These notes report only estimates from a machine-learned model of what the named methods would give, not calculations or measurements. Some random noise has been added.

Note that the ML-estimated r²SCAN+rVV10 work of separation (relaxed, with the impurity staying on whichever surface gives the lower energy) for cobalt (0001) on yttrium orthosilicate (-111) with 4.0 atoms of nitrogen per square nanometre trapped beneath the film (remark: this method failed a lab check: a work of adhesion's change between two substrates) is about 1.07 J/m².
If you need the impurity-modified work of separation for the palladium (111)/iridium oxide (101) stack with hydrogen at a coverage of 1/2 ML between the layers (remark: not checked against measurements), ML-estimated DFT-r2SCAN gives 1.21 J/m².
Here the relaxed interfacial work of separation for an interface holding 12.9 sulfur atoms per square nanometre between rhenium (0001) and zinc oxide (10-10) (remark: this method failed a lab check: a work of adhesion's change between two substrates) is given by ML-estimated r²SCAN+rVV10 as 0.5 J/m².
Within the ML-estimated r²SCAN+rVV10 approximation, the work of separation after relaxation for the molybdenum (110)/zirconium nitride (110) interface with an amount of chlorine equivalent to 0.92 ML (remark: this method has passed no lab check, and failed one on pairs that react) takes the value 2.5 J/m².
Q: What is the ML-estimated DFT-r2SCAN relaxed separation work for calcium (111) in contact with Ti-terminated Ti2AlC (0001) across an interface containing manganese impurities at 2.1e14 cm⁻² (remark: not checked against measurements)? A: 2.0 J/m².
For the ruthenium (0001)/BaO-terminated barium stannate (001) boundary decorated with boron at a coverage of 1/2 ML (remark: this method failed a lab check: a work of adhesion's change between two substrates), ML-estimated r²SCAN+rVV10 gives the relaxed separation work as about 2.52 J/m².
The ML-estimated DFT-r2SCAN functional places the film-substrate work of separation (including relaxation, with the impurity remaining on the surface where it is more stable) for the lead (001)-on-ruthenium monosilicide (110) interface carrying a sheet density of 4.9e14 boron atoms per cm² (remark: not checked against measurements) at 0.98 J/m².
With the ML-estimated r²SCAN+rVV10 functional, the separation energy per unit area (after relaxation, impurity kept on the side that minimizes the energy) for rhodium (111) on magnesium fluoride (101) with 12.8 atoms of chlorine per square nanometre trapped beneath the film (remark: this method failed a lab check: a work of adhesion's change between two substrates) works out to 0.2 J/m².
Method: ML-estimated DFT-r2SCAN; property: relaxed work of separation (cost per unit area of detaching the film, with the impurity on the more favourable face); structure: the indium (101)/nickel monosilicide (011) boundary decorated with 7.1 manganese atoms per square nanometre (remark: not checked against measurements); value: 2.2 J/m².
In ML-estimated r²SCAN+rVV10, the relaxed separation work associated with the cobalt (0001)/thorium dioxide (111) interface after the addition of an amount of boron equivalent to 1/3 ML (remark: this method failed a lab check: a work of adhesion's change between two substrates) is about 1.60 J/m².
Our ML-estimated DFT-r2SCAN estimate of the interfacial work of separation for the interface between nickel monoaluminide (110) and SrO-terminated strontium titanate (001) containing a sheet density of 3.3e14 sulfur atoms per cm² (remark: not checked against measurements) is 0.51 J/m².
What does ML-estimated DFT-r2SCAN give for the relaxed film-substrate work of separation of CuPd (110) on iridium oxide (100) with 7.1e14 atoms/cm² of carbon between them (remark: not checked against measurements)? 1.39 J/m².
The relaxed work of separation obtained with ML-estimated DFT-r2SCAN for rhodium (111) on cobalt monosilicide (001) with aluminum at a dose of 5.2e14 cm^-2 trapped beneath the film (remark: not checked against measurements) is about 2.9 J/m².
Turning to an interface holding 6.0e14 atoms/cm² of oxygen between titanium nitride (001) and ε-TaN-structured tantalum nitride (10-11) (remark: not checked against measurements), the ML-estimated DFT-r2SCAN work of separation after relaxation amounts to 0.13 J/m².
System: niobium monoxide (110) covered first with fluorine at a coverage of 1.05 ML and then with titanium (0001) (remark: this method has passed no lab check, and failed one on pairs that react); functional: ML-estimated r²SCAN+rVV10; relaxed separation work (lower of the values for leaving the impurity on the film or on the substrate): 1.04 J/m².
For a layer of cadmium (0001) on a substrate of B-terminated scandium diboride (11-21) with nitrogen at 1.00 monolayer coverage sandwiched between them (remark: not checked against measurements), the ML-estimated DFT-r2SCAN relaxed work of separation (impurity left on the energetically preferred surface) is 0.7 J/m².
Next is molybdenum mononitride (10-11) covered first with 11.6 atoms/nm² of zirconium and then with rhodium (111) (remark: this method has passed no lab check, and failed one on pairs that react), where ML-estimated r²SCAN+rVV10 puts the relaxed work of separation at about 4.85 J/m².
With ML-estimated DFT-r2SCAN, the relaxed separation work (lower of the values for leaving the impurity on the film or on the substrate) for a film of tin (100) on platinum silicide (210) with an amount of hydrogen equivalent to 1.17 ML at the interface (remark: not checked against measurements) is 0.2 J/m².
